{"formula": "CrRuO4", "sg": "P3m1", "xc": "ML-r2SCAN+U", "remark": "without LO-TO splitting", "highest phonon wavenumber at q = 0 (without LO–TO splitting) [cm⁻¹]": 731}
{"formula": "Ga4CuSi2PtS12", "sg": "P42/m, tetragonal", "xc": "ML-HSE06", "clamped-ion dielectric permittivity ε(∞)": 5.34}